a-(Al₂O₃)₀.₃₉₉(GeO₂)₀.₆₀₁ by ML-r2SCAN+rVV10 (remark: a learned potential made the glass) -> formation energy -2.51 eV/atom
amorphous Si74Zr26 oxynitride with 46% N by ML-r2SCAN+rVV10 (remark: a learned potential made the glass) -> formation energy -2.17 eV/atom
a-Ti₇Te₃₉S₅₄ (at.%) by ML-r2SCAN+rVV10 (remark: a learned potential made the glass) -> formation energy -0.04 eV/atom
a-GeO₂–TiO₂–ZrO₂ (63 mol% GeO₂, 25 mol% TiO₂, 12 mol% ZrO₂) by ML-r2SCAN+rVV10 (remark: a learned potential made the glass) -> formation energy -2.32 eV/atom
amorphous Sb46Se36Te11S7 by ML-r2SCAN+rVV10 (remark: a learned potential made the glass) -> formation energy -0.11 eV/atom
a-In₂₈Ge₁₈Sb₅₄ (at.%) by ML-r2SCAN+rVV10 (remark: a learned potential made the glass) -> formation energy 0.05 eV/atom
a-(SiO₂)₀.₃₅(TiO₂)₀.₃₀₆(ZnO)₀.₂₅₁(Al₂O₃)₀.₀₉₃ by ML-r2SCAN+rVV10 (remark: a learned potential made the glass) -> formation energy -2.85 eV/atom
a-(SiO₂)₀.₈₄₃(B₂O₃)₀.₀₉₆(Al₂O₃)₀.₀₂₈(BaO)₀.₀₃₄ by ML-r2SCAN+rVV10 (remark: a learned potential made the glass) -> formation energy -2.93 eV/atom
a-Ni₇₉Zr₆Si₁₂N₃ (at.%) by ML-r2SCAN meta-GGA (remark: a learned potential made the glass) -> formation energy -0.21 eV/atom
amorphous In65Ge29Sn6 oxide by ML-r2SCAN+rVV10 (remark: a learned potential made the glass) -> formation energy -1.77 eV/atom
amorphous Al66Sn20Sb14 oxide by ML-r2SCAN+rVV10 (remark: a learned potential made the glass) -> formation energy -2.60 eV/atom
Co₆₉Hf₁₈B₁₃ amorphous alloy (at.%) by ML-r2SCAN meta-GGA (remark: a learned potential made the glass) -> formation energy -0.09 eV/atom
a-Te₇₀Ge₂₀Sb₁₀ by ML-r2SCAN+rVV10 (remark: a learned potential made the glass) -> formation energy 0.06 eV/atom
a-Sc₀.₉₁Al₀.₀₉O₀.₇₇N₀.₄₉ by ML-r2SCAN+rVV10 (remark: a learned potential made the glass) -> formation energy -2.91 eV/atom
a-Si₈₉H₇N₄ (ρ = 2.151 g/cm³) by ML-r2SCAN+rVV10 (remark: a learned potential made the glass) -> formation energy 0.21 eV/atom
a-Ni₈₀O₈H₁₂ (at.%, ρ = 2.196 g/cm³) by ML-r2SCAN+rVV10 (remark: a learned potential made the glass) -> formation energy 0.06 eV/atom
melt-quenched amorphous Ta$_{0.69}$Sr$_{0.16}$Si$_{0.15}$O$_{2.185}$ by ML-r2SCAN+rVV10 (remark: a learned potential made the glass) -> formation energy -3.10 eV/atom
amorphous Si96Al4 oxide by ML-r2SCAN+rVV10 (remark: a learned potential made the glass) -> formation energy -2.98 eV/atom
Fe₅₃Co₂₅Ca₂₂ amorphous alloy (at.%) by ML-r2SCAN meta-GGA (remark: a learned potential made the glass) -> formation energy 0.14 eV/atom
amorphous Ge34As5Te39Se22 by ML-r2SCAN+rVV10 (remark: a learned potential made the glass) -> formation energy -0.02 eV/atom
amorphous As59Sn23Ga18 oxide by ML-r2SCAN+rVV10 (remark: a learned potential made the glass) -> formation energy -1.68 eV/atom
Fe₆₄Nb₂₄P₁₂ amorphous alloy (at.%) by ML-r2SCAN meta-GGA (remark: a learned potential made the glass) -> formation energy -0.06 eV/atom
amorphous Co52Fe29Zr19 oxide by ML-r2SCAN+rVV10 (remark: a learned potential made the glass) -> formation energy -2.25 eV/atom
a-Ba₄₄Ge₈Si₃₂B₁₆ (at.%) by ML-r2SCAN+rVV10 (remark: a learned potential made the glass) -> formation energy -0.41 eV/atom